Fe(110) on N-ended Ta2N(0001) (ε-Fe2N structure) was studied in ML-r2SCAN+rVV10 (remark: this method failed a lab check), where its work of separation equals 3.42 J/m². CuZn(110) bonded to ScN(001) was studied in ML-r2SCAN+rVV10 (remark: this method failed a lab check), where its work of separation equals 1.30 J/m². Ag(001) on NbSi2(11−21) (C40 structure) was studied in ML-r2SCAN+rVV10 (remark: this method failed a lab check), where its work of separation equals 2.14 J/m². Within ML-r2SCAN+rVV10, Os(0001) bonded to rutile-type GeO$_2$(101) (remark: this method failed a lab check) is found to have a work of separation of 2.01 J/m². Within ML-r2SCAN+rVV10, Mo(110) bonded to B-terminated ScB$_2$(11−21) (remark: this method failed a lab check) is found to have a work of separation of 5.24 J/m². NiAl(110) bonded to C54-type TiSi$_2$(001) was studied in ML-r2SCAN+rVV10 (remark: this method failed a lab check), where its work of separation equals 3.11 J/m². Within ML-r2SCAN+rVV10, Ni(001) bonded to WSi-terminated W$_5$Si$_3$(110) (remark: this method failed a lab check) is found to have a work of separation of 5.01 J/m². CuPd(110) on MgWO4(010) (wolframite structure) was studied in ML-r2SCAN+rVV10 (remark: this method failed a lab check), where its work of separation equals 0.79 J/m².